Ca2MnGa2Ir4Au6 (No. 156); ML-r2SCAN; N(EF): 0.390 per eV per atom
YCr6Sn (No. 225); ML-r2SCAN; N(EF): 0.411 per eV per atom